* bismuth phosphate (P4_2/mmc, tetragonal): ML-r2SCAN meta-GGA me* 0.65 m0
* TlBa2FeO5 (C2/c, monoclinic): ML-r2SCAN meta-GGA me* 0.55 m0
* Ca7Ta8O27 (R3m): ML-r2SCAN meta-GGA me* 1.33 m0
* Li5NpN4 (Immm, orthorhombic): ML-r2SCAN meta-GGA me* 5.1 m0
* Na2NbPN4 (I-4): ML-r2SCAN meta-GGA me* 1.30 m0
* BeNiP2O7 (C2, monoclinic): ML-r2SCAN+U me* 23.8 m0
* KScGe2O6 (C2/c): ML-r2SCAN meta-GGA me* 0.49 m0
* TlBiI4 (C2/c, monoclinic): ML-r2SCAN+rVV10 me* 0.69 m0
* CuCr4VS8 (F-43m, cubic): ML-r2SCAN meta-GGA me* 2.30 m0
* Ag2PbGeSe4 (Ama2): ML-r2SCAN meta-GGA me* 0.50 m0
* Bi2AuClF12 (P2_1/m, monoclinic): ML-r2SCAN meta-GGA me* 8.4 m0
* RbKTeO4 (Ama2): ML-r2SCAN meta-GGA me* 0.66 m0
* CaCd(OH)2Cl2 (P3m1, trigonal): ML-r2SCAN+rVV10 me* 0.43 m0
* Sc2Sb5As5O28 (P-42c): ML-r2SCAN meta-GGA me* 0.38 m0
* S16H8Br2F4Ni2 (P1, triclinic): ML-r2SCAN+rVV10 me* 7.3 m0
* FeSiTe3 (Pnma, orthorhombic): ML-r2SCAN+rVV10 me* 1.40 m0
* MgCr2Co2Ag6F20 (P-1, triclinic): ML-r2SCAN+U me* 23.3 m0
* Ra3Fe2O5 (Cmmm, orthorhombic): ML-r2SCAN+U me* 0.56 m0
* LiFe2Rh3O8 (R3m, rhombohedral): ML-r2SCAN+U me* 9.3 m0
* KRbBe2Cr2Se6 (Pbcm, orthorhombic): ML-r2SCAN meta-GGA me* 1.93 m0
* Zn6Si3H4Cl6O11 (P1, triclinic): ML-r2SCAN meta-GGA me* 0.50 m0
* CaGa2As2O7 (R32): ML-r2SCAN meta-GGA me* 1.51 m0
* Cs2SrZrSiCl12 (R-3, rhombohedral): ML-r2SCAN+rVV10 me* 5.8 m0
* RbTc(SO4)2 (R-3, rhombohedral): ML-r2SCAN meta-GGA me* 12.4 m0